Surrogate-model predictions

Compound  Functional  Remark  Result
Fd-3m HfMo2(111) on Fm-3m MgSe(100)  ML-estimated r2SCAN+rVV10  this method failed a lab check: work of separation  ideal work of separation (W_sep) 1.8 J/m2
hexagonal GdInO3(10-10)/cubic BaS(100) junction  ML-estimated r2SCAN+rVV10  -  ideal work of separation (W_sep) 1.4 J/m2
α-Co2Si(101)/hexagonal Zn(0001) junction  ML-estimated r2SCAN+rVV10  -  ideal work of separation (W_sep) 3 J/m2
cubic Ir(100)/tetragonal BaSrTi2O6(100) [perovskite (110)] junction  ML-estimated r2SCAN+rVV10  this method failed a lab check: work of separation  ideal work of separation (W_sep) 1.7 J/m2
orthorhombic Rh2S3(010)/rhombohedral KDyS2(10-14) junction  ML-estimated r2SCAN+rVV10  -  ideal work of separation (W_sep) 0.7 J/m2
cubic GaAs(111)B/orthorhombic SrSnO3(010) junction  ML-estimated r2SCAN+rVV10  -  ideal work of separation (W_sep) 1.5 J/m2
trigonal Ti3O(0001)/NaCl-type InTe(100) junction  ML-estimated r2SCAN+rVV10  -  ideal work of separation (W_sep) 2.5 J/m2
Ba(110)–MgF2(110) interface  ML-estimated r2SCAN+rVV10  this method failed a lab check: a work of adhesion's change between two substrates  separation work 0.6 J/m2
Fm-3m RbBr(100) on R-3m AgInO2(01-12)  ML-estimated r2SCAN+rVV10  -  ideal work of separation (W_sep) 0.5 J/m2
orthorhombic GdAlO3(001)/cubic LiBr(110) junction  ML-estimated r2SCAN+rVV10  -  ideal work of separation (W_sep) 1.3 J/m2
cubic ThN(111)/tetragonal CdZnTe2(112) [zincblende (110)] junction  ML-estimated r2SCAN+rVV10  this method failed a lab check: work of separation  ideal work of separation (W_sep) 1.7 J/m2
cubic TiN(100)/C49 ZrSi2(021) junction  ML-estimated r2SCAN+rVV10  -  ideal work of separation (W_sep) 1.5 J/m2
cubic BaSnO3(100)/skutterudite IrAs3(100) junction  ML-estimated r2SCAN+rVV10  -  ideal work of separation (W_sep) 1.5 J/m2
orthorhombic ZnSiN2(010)/monoclinic InTaO4(010) junction  ML-estimated r2SCAN+rVV10  -  ideal work of separation (W_sep) 2.3 J/m2
TiSi2(010) [Cmcm]/orthorhombic PtSi(011) junction  ML-estimated r2SCAN+rVV10  -  ideal work of separation (W_sep) 2.9 J/m2
orthorhombic TlF(100)/hexagonal AlN(11-20) junction  ML-estimated r2SCAN+rVV10  -  ideal work of separation (W_sep) 0.6 J/m2
AlB2-type ThNi2(10-10)/orthorhombic WTe2(001) junction  ML-estimated r2SCAN+rVV10  -  ideal work of separation (W_sep) 1.7 J/m2
Al(001) on Sb2O3(100) (valentinite structure)  ML-estimated r2SCAN+rVV10  this method failed a lab check: a work of adhesion's change between two substrates  separation work 0.3 J/m2
Fd-3m Ti2C(111) on Fm-3m Ir(111)  ML-estimated r2SCAN+rVV10  -  ideal work of separation (W_sep) 6.3 J/m2
P6/mmm ZrB2(11-20) on P4/mmm MnPt(001)  ML-estimated r2SCAN+rVV10  -  ideal work of separation (W_sep) 3.8 J/m2
cubic ZnGa2O4(100)/half-Heusler TaRuSb(100) junction  ML-estimated r2SCAN+rVV10  -  ideal work of separation (W_sep) 2.6 J/m2
face-centered cubic Au(110)/tetragonal Nb3B2(111) junction  ML-estimated r2SCAN+rVV10  -  ideal work of separation (W_sep) 3.6 J/m2
hexagonal YCu5(10-10)/orthorhombic NbB(001) junction  ML-estimated r2SCAN+rVV10  -  ideal work of separation (W_sep) 3.5 J/m2
trigonal Co2AlSi2(01-11)/stannite-type Cu2CdSnTe4(101) junction  ML-estimated r2SCAN+rVV10  this method failed a lab check: work of separation  ideal work of separation (W_sep) 1.3 J/m2